Surrogate-model predictions

When an extra K atom between lattice sites with the Mn_i defect as its nearest neighbour in 3C-SiC (space group F-43m) is calculated with surrogate HSE06, the stabilization energy of the pair in K_i(+1) + Mn_i(0) + e⁻ → K_i–Mn_i(0) is 0.38 eV.